Predictions of a model fitted to DFT for materials that may not exist.

formula, symmetry, method, remark, "estimated direct band gap deformation potential ∂Eg,dir/∂ln V [eV]"
Ra3Ga3N5, "C2/c, No. 15", ML-DFT (r2SCAN), -, -4.74
Dy(OH)3, "P6_3/m, No. 176", ML-DFT (r2SCAN), 4f levels left out, -2.52
RbCuMoO6, C2, ML-r2SCAN+U, -, 0.15
La2YLiS5, "Cmc2_1, No. 36", ML-DFT (r2SCAN), -, 2.35
BaSrNiF6, "P-31c, No. 163", ML-r2SCAN+U, -, -0.74
DyGaO3, P63cm, ML-DFT (r2SCAN), 4f levels left out, -6.00
RbFeAlP2O8(OH), P21/c, ML-r2SCAN+U, -, -1.02
NaV2O(PO4)2, "Pnma, No. 62", ML-r2SCAN+U, -, 0.64
CuZn(SeO3)2, "P2_1/c, No. 14", ML-DFT (r2SCAN), -, 0.37
MgAg(SO4)2, "C2/m, No. 12", ML-DFT (r2SCAN), -, -0.50
SrCaTi2O6, R3, ML-DFT (r2SCAN), -, -1.59
C10H11AuIN3, P-1, ML-r2SCAN+rVV10, -, 1.71
Al6Tl4Si2TePdO19, P312, ML-DFT (r2SCAN), -, -0.70
KGeH3, "Pnma, No. 62", ML-DFT (r2SCAN), -, 1.18
KNi(CP)2Cl, "I4/mmm, No. 139", ML-DFT (r2SCAN), -, 2.34
ordered Al0.5In0.5CdTeAs, "I4_1/acd, No. 142", ML-r2SCAN+rVV10, -, -4.44